FeCuMoO3F6 (10-1) surface (No. 11), from the bulk band edges | ML-r²SCAN | ionization energy: 8.44 eV
Mg2Mo4PbO15 (No. 6) | ML-r²SCAN | mean electron mass: 5.8 m_e
amorphous Hf62W38 oxide | ML-r²SCAN with HSE06's shift (remark: a learned potential made the glass; this method failed a lab check) | predicted Tauc gap: 4.16 eV
Pt2Si on AlN(000-1) | ML-r²SCAN with HSE06 band edges (remark: this method failed a lab check) | electron barrier: 2.54 eV
AlP1−xSbx (x = 0.9375)/In0.125Al0.875As0.375Sb0.625 heterojunction on InP(110) | ML-HSE06 + SOC (remark: this method failed a lab check) | electron barrier from the first layer into the second: 0.08 eV
TiV3Ni12 (No. 123) | ML-r²SCAN | predicted band gap: 0.00 eV
a-Si14.8Ba14.4B4.7Zr5.1O61.1 | ML-r²SCAN with HSE06's shift (remark: a learned potential made the glass; this method failed a lab check) | predicted Tauc gap: 5.74 eV
GdVO2(SeO3)2 (No. 11) | ML-HSE06, on the structure from HSEsol | electronic permittivity in HSE06: 3.80
amorphous Ti69Zr25Nb6 oxide | ML-r²SCAN+rVV10 (remark: a learned potential made the glass) | Young's modulus: 126 GPa
amorphous Ni72Mg23Si5 oxide | ML-r²SCAN with HSE06's shift (remark: a learned potential made the glass; this method failed a lab check) | predicted Tauc gap: 4.07 eV
Zn6Ag2SnPb3O12 (100) surface (No. 8), from the bulk band edges | ML-HSE06 | ionization energy: 5.84 eV
Pt5Ga3 on SiGe(001) | ML-r²SCAN | interface energy: -0.07 J/m²
CsMgPuSe3 (111) surface (No. 63), from the bulk band edges | ML-HSE06 | ionization energy: 4.69 eV
In0.875Al0.125As/In0.9375Ga0.0625P on GaAs(001) | ML-HSE06 + SOC (remark: this method failed a lab check) | electron barrier from the first layer into the second: 0.28 eV
Sc3TiGe4Pd4 (Fdd2) | ML-r²SCAN | shear modulus: 55 GPa
Sr5AuZn4 (No. 123) | ML-r²SCAN | bulk modulus: 30.9 GPa